Machine-learning estimates, not calculations

tetragonal Ni₂B(110)/cubic HoTe(100) interface by ML-estimated r²SCAN+rVV10 => work of separation 2.51 J/m²
hexagonal Pt₂B(0001)/trigonal Li₂ZrF₆(202̄1) interface by ML-estimated r²SCAN+rVV10 (remark: this method failed a lab check: work of separation) => work of separation 0.28 J/m²
Fddd TiGe2(001) on F-43m GaN(110) by ML-estimated r²SCAN+rVV10 (remark: this method failed a lab check: work of separation) => work of separation 2.22 J/m²
monoclinic As₂Te₃(100)/tetragonal TmOI(001) interface by ML-estimated r²SCAN+rVV10 => work of separation 0.2 J/m²
fcc Ag(111)/hexagonal PbI₂(0001) interface by ML-estimated r²SCAN+rVV10 (remark: this method failed a lab check: work of separation) => work of separation 0.39 J/m²
cubic RbBr(100)/antiperovskite K₃AuO(100) interface by ML-estimated r²SCAN+rVV10 => work of separation 0.3 J/m²
cubic RbCaF₃(110)/tetragonal CaO₂(001) interface by ML-estimated r²SCAN+rVV10 => work of separation 0.55 J/m²
bcc K(100)/cubic ZrN(100) interface by ML-estimated r²SCAN+rVV10 => work of separation 0.41 J/m²
P6/mmm YGa2(10-11) on P63/mcm Sc5Si3(10-10) by ML-estimated r²SCAN+rVV10 => work of separation 2.36 J/m²
tetragonal Cu₂ZnSnSe₄(100)/cubic SrTiO₃(110) interface by ML-estimated r²SCAN+rVV10 => work of separation 0.44 J/m²
γ′-Cu₃Al(100)/α-V₂C(111) interface by ML-estimated r²SCAN+rVV10 => work of separation 3.39 J/m²
α-SrUO₄(011̄2)/rhombohedral RbYS₂(112̄0) interface by ML-estimated r²SCAN+rVV10 => work of separation 0.85 J/m²
cubic TiN(100)/cubic ZrMo₂(110) interface by ML-estimated r²SCAN+rVV10 => work of separation 3.08 J/m²
CsCl-type YbIn(110)/cubic YB₁₂(111) interface by ML-estimated r²SCAN+rVV10 => work of separation 3.49 J/m²
cubic HfO₂(111)/PbFCl-type BaHCl(001) interface by ML-estimated r²SCAN+rVV10 => work of separation 0.57 J/m²
fluorite ThO₂(111)/hexagonal MoSe₂(0001) interface by ML-estimated r²SCAN+rVV10 => work of separation 0.37 J/m²